{"formula": "Sn (100) on top of SrHfO3 (001) (orthorhombic perovskite type)", "xc": "ML-r2SCAN+rVV10 with HSE06 band edges", "E_c − E_F at the interface [eV]": 1.9}
{"formula": "CuAg4(1 1 6) slab", "sg": "I4/mmm, no. 139", "xc": "ML-r2SCAN+rVV10", "WF [eV]": 4.5}
{"formula": "RuTe2 (100) [Pa-3]/RbLaS2 (0001) [R-3m]", "xc": "ML-r2SCAN+rVV10", "remark": "this method failed a lab check", "work of separation W_sep [J/m^2]": 0.3}
{"formula": "Ni2PdO4", "sg": "Cmmm, no. 65", "xc": "ML-r2SCAN+U", "shear modulus [GPa]": 73}
{"formula": "Ca2PdCu", "sg": "P21/m", "xc": "ML-r²SCAN", "estimated band gap E_g [eV]": 0.0}
{"formula": "amorphous Zr76Hf18Ta6 oxynitride with 22% N", "xc": "ML-r2SCAN+rVV10", "remark": "a learned potential made the glass", "ΔE_form [eV/atom]": -3.2}
{"formula": "Lu3AlP4", "sg": "I-42m, no. 121", "xc": "ML-r²SCAN", "average linear thermal expansivity at room temperature [10⁻⁶/K]": 6}
{"formula": "Na2Sb2PdRh3", "sg": "C2/c", "xc": "ML-r²SCAN", "estimated band gap E_g [eV]": 0.0}
{"formula": "In0.3125Ga0.6875As0.1875Sb0.8125/AlAs1−xSbx (x = 0.9375) interface, pseudomorphic on InP(001)", "xc": "ML-HSE06 + SOC", "remark": "this method failed a lab check", "hole barrier from the first layer into the second layer [eV]": 0.5}
{"formula": "Sr3CoMn2O8", "sg": "Pmmm", "case": "(001) surface", "xc": "ML-r²SCAN", "WF [eV]": 3.7}
{"formula": "MnAs (10-10) [P6_3/mmc]/MgTe2O5 (010) [Pbcn]", "xc": "ML-r2SCAN+rVV10", "remark": "this method failed a lab check", "work of separation W_sep [J/m^2]": 0.6}
{"formula": "Sc2InC", "sg": "R-3m, no. 166", "xc": "ML-GGA-PBEsol", "incompressibility [GPa]": 87}
{"formula": "Ni3CaTa2O9(0001) slab", "sg": "P-3m1, no. 164", "case": "from the bulk band edges", "xc": "ML-HSE", "ionization energy [eV]": 5.7}
{"formula": "MgAl2Ga2Au23", "sg": "I4/mmm, no. 139", "xc": "ML-r²SCAN", "formation energy per atom [eV/atom]": -0.1}
{"formula": "CIBr2F3", "sg": "Cmce", "xc": "ML-r2SCAN+rVV10", "estimated band gap E_g [eV]": 1.9}
{"formula": "Mg6PtAg(0001) slab", "sg": "R-3m, no. 166", "xc": "ML-GGA-PBEsol", "WF [eV]": 3.5}
{"formula": "Ca6Te5Se", "sg": "C2/m, no. 12", "xc": "ML-r2SCAN+rVV10", "m_e* [m₀]": 0.4}
{"formula": "Dy on β-Ga2O3(100)", "xc": "ML-r²SCAN", "interface energy [J/m^2]": -6.9}
{"formula": "La2In3PtSi4", "sg": "P-4m2, no. 115", "xc": "ML-r²SCAN", "Drude plasma frequency [eV]": 4.0}
{"formula": "MgxZn1−xO (x = 0.3125)/AlxGa1−xN (x = 0.875) interface, pseudomorphic on Al0.4375Ga0.5625N(10−10)", "xc": "ML-HSE06 + SOC", "remark": "this method failed a lab check", "electron barrier from the first layer into the second layer [eV]": 1.0}
{"formula": "Rb2HfCoO4", "sg": "I-4, no. 82", "xc": "ML-HSE", "estimated band gap E_g [eV]": 3.7}
{"formula": "VNi2 deposited on α-Ga2O3 (0001)", "xc": "ML-r2SCAN with HSE06 band edges", "remark": "this method failed a lab check", "E_c − E_F at the interface [eV]": 0.4}
{"formula": "Ba2Be2Al2O7", "sg": "P312", "xc": "ML-G0W0 with spin-orbit coupling", "estimated band gap E_g [eV]": 6.7}
{"formula": "amorphous titanium barium silicon oxide (Ti0.71Ba0.18Si0.11O1.82)", "xc": "ML-r²SCAN", "remark": "a learned potential made the glass", "static relative permittivity": 21}
{"formula": "In0.25Ga0.75As0.4375P0.5625/InxGa1−xP (x = 0.8125) interface, pseudomorphic on GaAs(001)", "xc": "ML-HSE06 + SOC", "remark": "this method failed a lab check", "electron barrier from the first layer into the second layer [eV]": -0.2}
{"formula": "YCuMgSe3(1 3 0) slab", "sg": "Cmcm, no. 63", "xc": "ML-r²SCAN", "ionization energy [eV]": 4.7}
{"formula": "LaMgGaSe4", "sg": "I-4, no. 82", "xc": "ML-r2SCAN+rVV10", "formation energy per atom [eV/atom]": -1.5}
{"formula": "Al0.125Ga0.875As0.5Sb0.5/Al0.625Ga0.375P0.0625Sb0.9375 interface, pseudomorphic on InP(001)", "xc": "ML-HSE06 + SOC", "remark": "this method failed a lab check", "electron barrier from the first layer into the second layer [eV]": 0.3}
{"formula": "Hg2SiSe4", "sg": "I4_1/a, no. 88", "xc": "ML-HSE", "high-frequency dielectric constant": 7.5}
{"formula": "In0.4375Ga0.5625As0.4375Sb0.5625/InxGa1−xSb (x = 0.0625) interface, pseudomorphic on GaSb(001)", "xc": "ML-HSE06 + SOC", "remark": "this method failed a lab check", "hole barrier from the first layer into the second layer [eV]": -0.2}
{"formula": "SrHfxTi1−xO3 (x = 0.75)/KTaO3 interface, pseudomorphic on PbHfO3(001)", "xc": "an ML model of a dielectric-dependent hybrid + SOC", "remark": "this method failed a lab check", "hole barrier from the first layer into the second layer [eV]": -0.3}
{"formula": "BaLa2Te4", "sg": "Pnma", "case": "(100) surface", "xc": "ML-r2SCAN+rVV10", "ionization energy [eV]": 4.7}